Crystal & Space group & Case & Theory & Remark & Result \\
\hline
Rb$_{2}$ScNi$_{4}$TeAsO$_{12}$ & #146 & - & ML-r²SCAN+U & - & hole mass 12.0 mₑ \\
SSe$_{5}$ & #5 & N$_{\mathrm{Se}}$ defect & ML-r²SCAN+rVV10 with HSE06 band edges & further charges may be stable & trap level E$_{t}$ − E$_{v}$ (0/-) 0.75 eV \\
Ni2B & Fm-3m & (110) surface & ML-r2SCAN & - & E$_{vac}$ − E$_{F}$ 4.74 eV \\
NiZr$_{4}$(PO$_{4}$)$_{6}$ & #148 & Ni$_{\mathrm{i}}$ defect, at the chemical potential limit most favorable to the defect & ML-r²SCAN with HSE06 band edges & further charges may be stable & defect formation enthalpy with the Fermi energy at midgap 1.37 eV \\
Hg$_{3}$CdTe$_{4}$ & #215 & H$_{\mathrm{i}}$ defect & an ML model of the study of a defect (r²SCAN+rVV10, against HSE06's band edges) & further charges may be stable & ΔE$_{f}$ of the defect at midgap under optimal growth conditions for its formation 1.28 eV \\
amorphous Se26Ga74 & - & - & ML-r²SCAN+D3 & a learned potential made the glass & predicted E$_{g}$ (without band tails) 1.66 eV \\
CoAuAl$_{2}$ & #187 & - & ML-r2SCAN & - & intraband plasma frequency 4.27 eV \\
Sc$_{3}$SnO & #221 & - & ML-r²SCAN+rVV10 & - & predicted bandgap 0.00 eV \\